Learned estimates of DFT results for materials that may not exist (not calculations).

[ML-HSE06] cubic manganese scandium sulfide MnSc₂S₄ (Fd3̄m), Al atom occupying a Mn lattice site (remark: further charges may be stable): ε(+1/0) − E_v = 2.32 eV
[ML-r2SCAN] largely disordered PtY/SiO₂ (remark: a learned potential made the glass): work of separation W_sep without relaxation = 2.79 J/m²
[ML-r2SCAN] Zr3TlN (Cmcm): formation energy = -0.98 eV/atom
[ML-r²SCAN+rVV10] P-6m2 WN(10-12) on P3221 SiO2(10-11), fit 2 (remark: this method failed a lab check): work of interfacial separation = 3.06 J/m²
[ML-r²SCAN+rVV10] Ca2TeS (I-42d): formation energy = -1.86 eV/atom
[ML-r2SCAN] body-centered cubic Ta, dilute Ru solute: solution energy referenced to the solute's elemental chemical potential = -1.34 eV
[ML-r2SCAN] TlCr2Te6As (R-3m): formation energy = -0.23 eV/atom
[ML-r²SCAN+rVV10 with HSE06 band edges] F-43m GaP(110) on I41/amd CaCrO4(100): valence-band offset (GaP minus CaCrO₄) = 3.02 eV
[ML-r2SCAN] monoclinic tantalum arsenide Ta₄As (P2/m): formation energy = -0.25 eV/atom
[ML-GW (G0W0 from r²SCAN)] orthorhombic Cd₂ZnSiSe₂S₂ (Fmm2): estimated energy band gap = 1.99 eV
[ML-r2SCAN] orthorhombic SrPdSn₂ intermetallic (Cmcm): intrinsic resistivity at 300 K = 24.7 μΩ cm
[ML-r2SCAN] monoclinic Ca₆Zn₉GaFe₂Ir₆ (Cm): intraband plasma frequency = 2.43 eV